These calculated values have been blurred a little, so none is exact

Calculations on a lanthanum–lithium defect pair (La(Hf)–Li(i)) in baddeleyite-type HfO2 with approximate HSE06 yield a binding energy of the complex ((La(Hf)–Li(i))[0] from La(Hf)[-1] + Li(i)[+1], energy released on pairing) of 0.43 eV. Calculations on In on Cd's site next to a vacancy of Te in zinc-blende CdTe (F-43m) with approximate HSE06 yield a binding energy of the complex ((In(Cd)–V(Te))[+3] from In(Cd)[+1] + V(Te)[+2], energy released on pairing) of -1.01 eV. With approximate HSE06, we obtain for Si on In's site next to a vacancy of In in bixbyite In2O3 (Ia-3) a binding energy of the complex ((Si(In)–V(In))[-2] from Si(In)[+1] + V(In)[-3], energy released on pairing) of 1.56 eV. With approximate HSE06, we obtain for a magnesium–strontium defect pair (Mg(Zr)–Sr(Zr)) in monoclinic ZrO2 a binding energy of the complex ((Mg(Zr)–Sr(Zr))[-4] from Mg(Zr)[-2] + Sr(Zr)[-2], energy released on pairing) of -0.43 eV. With approximate HSE06, we obtain for a boron–nitrogen defect pair (B(Si)–N(O)) in tetragonal HfSiO4 (I41/amd, no. 141) (remark: B_Si–N_O(+1) has rearranged away from the named sites) a binding energy of the complex ((B(Si)–N(O))[+1] from B(Si)[0] + N(O)[+1], energy released on pairing) of 3.08 eV. With approximate HSE06, we obtain for a chlorine–tungsten defect pair (Cl(S)–W(Mo)) in 2H-MoS2 a binding energy of the complex ((Cl(S)–W(Mo))[+1] from Cl(S)[+1] + W(Mo)[0], energy released on pairing) of -0.07 eV. Calculations on an aluminum–vacancy defect pair (Al(La)–V(O)) in hexagonal La2O3 (P-3m1, no. 164) with approximate HSE06 yield a binding energy of the complex ((Al(La)–V(O))[0] from Al(La)[0] + V(O)[0], energy released on pairing) of 0.07 eV. Calculations on a germanium–silicon divacancy (V(Ge)–V(Si)) in zinc blende SiGe (ordered mixed crystal) with approximate HSE06 (remark: v_Ge–v_Si can rearrange into a lower defect; v_Ge(0) can rearrange into a lower defect) yield a binding energy of the complex ((V(Ge)–V(Si))[-1] from V(Ge)[0] + V(Si)[-1], energy released on pairing) of 1.61 eV. Calculations on Bi on Si's site next to Se on Si's site in diamond cubic Si (Fd-3m) with approximate HSE06 yield a binding energy of the complex (neutral defects, energy released on pairing) of 0.55 eV. Calculations on a chlorine–germanium defect pair (Cl(O)–Ge(Ga)) in monoclinic Ga2O3 with approximate HSE06 yield a binding energy of the complex ((Cl(O)–Ge(Ga))[0] from Cl(O)[+1] + Ge(Ga)[+1] + 2 e⁻, energy released on pairing) of 0.08 eV. With approximate HSE06, we obtain for an aluminum–germanium defect pair (Al(Si)–Ge(Si)) in beta-Si3N4 (P63/m, no. 176) a binding energy of the complex ((Al(Si)–Ge(Si))[-1] from Al(Si)[-1] + Ge(Si)[0], energy released on pairing) of 0.36 eV. Calculations on a beryllium–beryllium defect pair (Be(Al)–Be(Al)) in AlAs with approximate HSE06 yield a binding energy of the complex (neutral defects, energy released on pairing) of 0.2 eV. With approximate HSE06, we obtain for Be on B's site next to Mg on B's site in BN (F-43m) a binding energy of the complex ((Be(B)–Mg(B))[-2] from Be(B)[-1] + Mg(B)[-1], energy released on pairing) of -0.69 eV. Calculations on a zinc–vacancy defect pair (Zn(Ga)–V(Ga)) in GaN with approximate HSE06 (remark: Zn_Ga–v_Ga(0) can rearrange into a lower defect; the host may rearrange around Zn_Ga–v_Ga(0); Zn_Ga–v_Ga can rearrange into a lower defect) yield a binding energy of the complex ((Zn(Ga)–V(Ga))[0] from Zn(Ga)[-1] + V(Ga)[+1], energy released on pairing) of 0.44 eV. Calculations on B on Be's site next to a vacancy of O in wurtzite BeO (P63mc) with approximate HSE06 (remark: B_Be–v_O can rearrange into a lower defect) yield a binding energy of the complex ((B(Be)–V(O))[+1] from B(Be)[+1] + V(O)[0], energy released on pairing) of 0.69 eV. With approximate HSE06, we obtain for a phosphorus–selenium defect pair (P(In)–Se(P)) in InP a binding energy of the complex ((P(In)–Se(P))[+1] from P(In)[0] + Se(P)[+1], energy released on pairing) of 0.97 eV. Calculations on a fluorine–nitrogen defect pair (F(O)–N(O)) in monoclinic ZrHfO4 (Pc, no. 7) (ordered mixed crystal) with approximate HSE06 yield a binding energy of the complex ((F(O)–N(O))[+2] from F(O)[+1] + N(O)[+1], energy released on pairing) of 0.01 eV. Calculations on a phosphorus–carbon defect pair (P(Si)–C(i)) in 4H-SiC (P63mc, no. 186) with approximate HSE06 yield a binding energy of the complex ((P(Si)–C(i))[0] from P(Si)[+1] + C(i)[-1], energy released on pairing) of 1.44 eV. Calculations on N on O's site next to a vacancy of O in α-SnO (P4/nmm) with approximate HSE06 yield a binding energy of the complex ((N(O)–V(O))[-1] from N(O)[-1] + V(O)[0], energy released on pairing) of 0.39 eV. With approximate HSE06, we obtain for a silicon–fluorine defect pair (Si(Ga)–F(i)) in monoclinic ZnGaInO4 (P2/m, no. 10) (ordered mixed crystal) (remark: Si_Ga–F_i(0) can rearrange into a lower defect; Si_Ga–F_i can rearrange into a lower defect; F_i can rearrange into a lower defect) a binding energy of the complex (neutral defects, energy released on pairing) of 2.51 eV. With approximate HSE06, we obtain for Al on Ti's site next to N on O's site in anatase TiO2 (I41/amd) a binding energy of the complex ((Al(Ti)–N(O))[+4] from Al(Ti)[-1] + N(O)[+5], energy released on pairing) of 0.25 eV. Calculations on a silicon–vacancy defect pair (Si(Sb)–V(Ga)) in GaSb with approximate HSE06 (remark: Si_Sb–v_Ga can rearrange into a lower defect) yield a binding energy of the complex ((Si(Sb)–V(Ga))[-3] from Si(Sb)[-1] + V(Ga)[-2], energy released on pairing) of -0.58 eV. With approximate HSE06, we obtain for a fluorine–vacancy defect pair (F(O)–V(Si)) in sinoite (Si2N2O) (remark: v_Si(-3) may not be converged; v_Si can rearrange into a lower defect) a binding energy of the complex ((F(O)–V(Si))[-2] from F(O)[+1] + V(Si)[-3], energy released on pairing) of 4.68 eV. With approximate HSE06, we obtain for a fluorine–sulfur defect pair (F(O)–S(O)) in α-quartz SiO2 (remark: the host may rearrange around F_O–S_O(+2); S_O(+2) may not be converged; the host may rearrange around S_O(+2)) a binding energy of the complex (EF at the VBM, energy released on pairing) of -0.78 eV.